# Properties predicted by machine learning for possibly hypothetical materials (not simulated directly)

We ran ML-r²SCAN on Rh3Pd on amorphous HfO2 (remark: a learned potential made the glass; this method failed a lab check) and found that its effective work function of the metal on the dielectric is 4.7 eV.
We ran ML-r²SCAN on Ti3CoRu2Ga2Al [Amm2] and found that its ΔE_f is -0.6 eV per atom.
When a P-on-O substitution (PO) in alpha-hafnium tungstate (growth conditions most conducive to defect formation) is calculated with ML-r2SCAN with HSE06 band edges (remark: further charges may be stable), the defect formation enthalpy with the Fermi energy at midgap is 3.8 eV.
We ran ML-r2SCAN+rVV10 on rhombohedral ordered RuSe1.5S0.5 [R-3] (temperature: 300) and found that its lattice contribution to the thermal conductivity at 300 K (directional average, single isotope per element, r2SCAN + BTE) is 18 W/m·K.
When the (010) surface of BaEuO12 [Pmn21] is calculated with ML-r²SCAN, the electron work function is 5.8 eV.
When LiLaTe2 [Cm] is calculated with ML-r²SCAN (remark: without LO-TO splitting), the highest-frequency Γ mode without LO–TO splitting is 264 1/cm.
We ran ML-r2SCAN+U on a neutral O vacancy in NaCrV4O12 [C2/c] (O-rich) and found that its ΔE_f is 3.2 eV.
We ran ML-r2SCAN+rVV10 on amorphous Hf0.67Y0.14Te0.13Al0.06O1.9 (remark: a learned potential made the glass) and found that its Young modulus is 124 GPa.
We ran ML-r2SCAN+rVV10 on C13H14FNNi6 [P-1] and found that its valence-band hole effective mass is 8 m0.
When O on As's site in CdIn2GeAs4 [I-42m] (in the growth that favours it most) is calculated with ML-r2SCAN+rVV10 with HSE06 band edges (remark: further charges may be stable), the defect formation enthalpy with the Fermi energy at midgap is 1.6 eV.
When a dilute Zr solute in Nb (niobium) is calculated with ML-r²SCAN, the solution energy E_sol (elemental solute reference) is 0.4 eV.
When monoclinic Ba2La2Ni3Pd4W [P2/m] is calculated with ML-r²SCAN, the ω_p is 2.5 eV.
We ran ML-r²SCAN on the (11-20) facet of rhombohedral Cs3SbSe4 [R3c] and found that its VBM depth below vacuum is 4.1 eV.
We ran an ML model of a dielectric-dependent hybrid with spin–orbit coupling on the CaxPb1−xHfO3 (x = 0.5)–PbHfO3 heterointerface, coherently strained to (001)-oriented AgTaO3 (remark: this method failed a lab check) and found that its CBO (second layer − the first layer) is -1.5 eV.
We ran ML-r²SCAN on tetragonal Pd8STe2 [P4/mmm] and found that its modulus of rigidity (G) is 25 GPa.
When the (11-20) facet of hexagonal FeK4Te3 [P-6m2] is calculated with ML-r²SCAN, the VBM depth below vacuum is 2.8 eV.
We ran ML-r2SCAN+rVV10 on amorphous As40Sb26Te34 (remark: a learned potential made the glass) and found that its volumetric mass density is 5.6 g/cm3.
We ran ML-r2SCAN+rVV10 on amorphous Si0.39Sr0.25La0.21B0.15O1.57 (remark: a learned potential made the glass) and found that its volumetric mass density is 4.0 g/cm3.
When amorphous HfAlOxNy (Hf:Al = 75:25, O:N = 92:8) is calculated with ML-r²SCAN (remark: a learned potential made the glass), the ε(0) is 18.
When the (0001) facet of hexagonal Co6Fe3Ge8Mg3Y2 [P-6m2] is calculated with ML-r²SCAN, the adsorption energy of CO calculated with the r²SCAN functional is -2.0 eV.
When monoclinic B2Li4Mg4S14TeU2 [C2/c] is calculated with ML-r²SCAN, the static ε_r is 13.
We ran ML-r²SCAN on K2SbInS4 [R-3m] and found that its static ε_r is 39.
We ran an ML model of a dielectric-dependent hybrid with spin–orbit coupling on BaSn0.5Ti0.5O3/NaTaO3 on SrSnO3(001) (remark: this method failed a lab check) and found that its CBO (second layer − the first layer) is -0.7 eV.
When Mg2NbN3 [P21] is calculated with ML-r²SCAN, the modulus of rigidity (G) is 65 GPa.
We ran ML-r²SCAN on monoclinic ordered CsSr0.5Ca0.5I3 [P21/c] and found that its modulus of rigidity (G) is 7 GPa.
When trigonal ClNSc2 [P-3m1] is calculated with ML-r²SCAN, the ΔE_f is -1.9 eV per atom.
We ran ML-r²SCAN on Mn5PdAl4 [P4/mmm] and found that its ω_p is 3.7 eV.
When the (011) facet of triclinic BrF31N12Sb4Si12 [P1] is calculated with ML-r2SCAN+rVV10, the surface energy is 0.3 J/m².
We ran ML-r2SCAN+rVV10 on amorphous Ge35Sb12Se32Te21 (remark: a learned potential made the glass) and found that its volumetric mass density is 5.2 g/cm3.
We ran ML-HSE06 with spin–orbit coupling on the ZnSe–In0.3125Al0.5625Ga0.125As0.4375Sb0.5625 heterointerface, coherently strained to (001)-oriented GaAs (remark: this method failed a lab check) and found that its CBO (second layer − the first layer) is 0.1 eV.
We ran ML-r2SCAN with HSE06 band edges on Be5Au on GaN(10-10) (remark: this method failed a lab check) and found that its electron barrier height is 0.7 eV.
When C on O's site in Li2Pt(IO3)6 [P3] is calculated with ML-r2SCAN with HSE06 band edges (remark: further charges may be stable), the (0/-1) thermodynamic transition level above the valence band edge is 2.9 eV.